Ir$_3$Co$_3$Mo$_2$ [P2$_1$/c], (001) surface by ML-r²SCAN => surface energy 2.57 J/m2
In0.1875Al0.8125N/Al0.3125Ga0.6875N on GaN(10−10) by ML-HSE06+SOC (remark: this method failed a lab check) => hole barrier from the first layer into the second -0.16 eV
Hf$_2$Ca$_2$O$_7$ [P$\bar{3}$1m], (0001) surface by ML-RPBE => adsorption energy of Cl by RPBE 0.99 eV
Fe$_2$BiF$_9$ [C2] by ML-HSE06 => electronic permittivity 2.56
NiSrB$_2$O$_5$ [C2] by ML-r²SCAN (remark: without LO-TO splitting) => top optical phonon 1397 cm-1
Ga$_2$SrO$_4$ [R3m] by ML-PBEsol => shear modulus 28.6 GPa
Mg3TeSe2 [P1] by ML-HSE06 => predicted band gap 3.29 eV
AgLa$_2$S$_4$ [P2$_1$/c] by ML-r²SCAN => electronic permittivity 7.19
Hf5Ta2Nb3I12Br18 [Cm] by ML-HSE06 => predicted band gap 1.11 eV
IrBiO$_3$ [Fd$\bar{3}$m] by ML-HSE06 => predicted band gap 1.07 eV
strontium(111) bonded to α-cristobalite-type silica(001) by ML-r2SCAN+rVV10 (remark: this method failed a lab check) => work of separation 2.48 J/m²
β-Al1.25Ga0.75O3/β-Al0.75Ga1.25O3 on β-In0.25Ga1.75O3(−201) by an ML model of a dielectric-dependent hybrid+SOC (remark: this method failed a lab check) => hole barrier from the first layer into the second -0.16 eV
Hf$_2$NiO$_6$ [P2$_1$2$_1$2] by ML-r²SCAN => bulk modulus 211 GPa
sperrylite (PtAs$_2$), Se incorporated on the As sublattice by ML-r2SCAN with HSE06 band edges (remark: further charges may be stable) => transition level above valence band (+1/0) 0.58 eV
crystalline Ta$_3$Ir on a-ZrO$_2$, with 4.5 interfacial O atoms per nm² by ML-r²SCAN (remark: a learned potential made the glass; this method failed a lab check) => effective work function 3.96 eV
RhBi$_2$AgO$_6$ [R3] by ML-r²SCAN => predicted band gap 0.13 eV